Machine-learning estimates, not calculations

P-3m1 Sc2C(10-10) on F-43m SiGe(110) was studied in ML-estimated r2SCAN+rVV10 (remark: this method failed a lab check: work of separation), where its work of separation per unit area equals 3.18 J/m². a Sb(0001) [R3̄m]/Nb₃Sn(111) [Pm3̄n] stack was studied in ML-estimated r2SCAN+rVV10, where its work of separation per unit area equals 2.21 J/m². Within ML-estimated r2SCAN+rVV10, a TbMg(111) [Pm3̄m]/NbSi₂(0001) [P6₂22] stack is found to have a work of separation per unit area of 2.59 J/m². P6/mmm SrPd5(11-21) on P6/mmm ThIr5(11-21) was studied in ML-estimated r2SCAN+rVV10, where its work of separation per unit area equals 4.24 J/m². a ZrAl₃(101) [I4/mmm]/BaTiO₃(210) [P4mm] stack was studied in ML-estimated r2SCAN+rVV10 (remark: this method failed a lab check: work of separation), where its work of separation per unit area equals 1.87 J/m². the MnP-structured NiSi(011)–Pb(111) interface was studied in ML-estimated r2SCAN+rVV10 (remark: this method has passed no lab check, and failed one on pairs that react), where its interface separation energy equals 1.47 J/m². Within ML-estimated r2SCAN+rVV10, a CaAg(001) [Cmcm]/Ba₃P₂O₈(0001) [R3̄m] stack (remark: this method failed a lab check: work of separation) is found to have a work of separation per unit area of 0.66 J/m². a V₂GaC(0001) [P6₃/mmc]/InSe(0001) [P6₃/mmc] stack was studied in ML-estimated r2SCAN+rVV10 (remark: this method failed a lab check: work of separation), where its work of separation per unit area equals 2.15 J/m². Within ML-estimated r2SCAN+rVV10, a Pt(100) [Fm3̄m]/TiS₃(101̄) [P2₁/m] stack (remark: this method failed a lab check: work of separation) is found to have a work of separation per unit area of 1.97 J/m². a Tm(0001) [P6₃/mmc]/Ni₃Sn₄(201̄) [C2/m] stack was studied in ML-estimated r2SCAN+rVV10, where its work of separation per unit area equals 3.17 J/m². Within ML-estimated r2SCAN+rVV10, a MoO₂(101̄) [P2₁/c]/CoPt(100) [P4/mmm] stack is found to have a work of separation per unit area of 2.1 J/m². a Ca₄As₂O(101) [I4/mmm]/LaBr₃(101̄0) [P6₃/m] stack was studied in ML-estimated r2SCAN+rVV10, where its work of separation per unit area equals 0.62 J/m². a MoP(101̄1) [P6̄m2]/Hf₂Ge(101) [I4/mcm] stack was studied in ML-estimated r2SCAN+rVV10, where its work of separation per unit area equals 3.79 J/m². a CdO(100) [Fm3̄m]/Ca₃AsN(100) [Pnma] stack was studied in ML-estimated r2SCAN+rVV10, where its work of separation per unit area equals 1.12 J/m². Pm-3m BaNbO3(110) on Fm-3m NaF(100) was studied in ML-estimated r2SCAN+rVV10 (remark: this method failed a lab check: work of separation), where its work of separation per unit area equals 0.56 J/m². a LiCl(100) [Fm3̄m]/Bi₂In₄S₉(100) [P2₁/m] stack was studied in ML-estimated r2SCAN+rVV10, where its work of separation per unit area equals 0.2 J/m².